Surrogate-model predictions

We ran ML-predicted HSE06 on a nearest-neighbor pair of a Mn atom at an interstitial site and a V_Hf vacancy in monoclinic HfO2 in P21/c (remark: shallow levels aren't counted) and found that its transition level above valence band (-3/-4) is 5.12 eV.